We used a machine-learned model to estimate what the named method would give for every value below; these are not calculations or measurements. Some random noise has been added.

Checked the ML-HSE06 binding energy (neutral pair relative to its separate neutral parts, positive if bound) for Bi occupying one O site paired with Sb on the O sublattice at nearest-neighbour distance in litharge-type SnO and got 0.6 eV.
The ML-HSE06 data give the neutral-pair binding energy (positive when the pair is more stable than its separate neutral parts) for the 1NN complex of C on the Sb sublattice with the Ti_Ga substitutional defect in GaSb (F-43m) as 1.4 eV.
The ML-HSE06 result for the neutral binding energy (referenced to the two isolated neutral defects, positive if pairing is favoured) of a single Br atom replacing O paired with substitutional Ca on the Al site at nearest-neighbour distance in LaAlO3 (R-3c) is 4.0 eV.
For the neutral binding energy (referenced to the two isolated neutral defects, positive if pairing is favoured) for the 1NN complex of one Cl atom in place of a host O atom with the Br-on-O substitution in cuprite Cu2O, the ML-HSE06 value is 0.2 eV.
As for a complex of one P atom in place of a host C atom and the S_i defect at nearest-neighbour separation in SiC (P63mc), the complex binding energy (sum of the two neutral formation energies minus that of the neutral pair) with ML-HSE06 comes out at about 2.41 eV.
The ML-HSE06 number for the pair binding energy of a pair of adjacent defects in bulk 2H-WS2 comprising a single Ru atom replacing W and Ta occupying one W site (remark: all defects neutral) is 0.20 eV.
Question: For the first-neighbour pair formed by interstitial N and interstitial Mn in rock-salt MgO, what is the defect-pair binding energy (all species neutral, positive for attraction) in ML-HSE06? Answer: 6.35 eV.
Checked the ML-HSE06 pairwise binding energy for interstitial W next to interstitial Hf in zinc-blende ZnS (remark: all defects neutral) and got about 2.2 eV.
ML-HSE06 puts the pair binding energy for C containing interstitial Al and the Li_i defect as nearest neighbours (remark: all defects neutral) at 2.9 eV.
System: the Na-on-Ce substitution paired with F at a site normally held by O at nearest-neighbour distance in fluorite CeO2; functional: ML-HSE06; pair dissociation energy (energy needed to split the neutral pair into isolated neutral defects): about 3.29 eV.
What does ML-HSE06 give for the pair stabilization energy (energy saved by combining two neutral defects into a neutral complex) of the V_C defect adjacent to a single Pt atom replacing C in C? 9.5 eV.
Using ML-HSE06, we find that the pair stabilization energy (energy saved by combining two neutral defects into a neutral complex) for the nearest-neighbour configuration of substitutional S on the Mo site and a vacancy left by a missing Te atom in monolayer MoTe2 is 2.67 eV.
Entry for the Mo interstitial as a nearest neighbour of an extra Ru atom between lattice sites in rutile GeO2: ML-HSE06 pairing energy (isolated neutral defects minus neutral pair, positive if bound) = -0.4 eV.
Using ML-HSE06, we find that the neutral complex binding energy for a pair of adjacent defects in monolayer MoS2 comprising the Al-on-Mo substitution and the Se-on-S substitution is 0.4 eV.
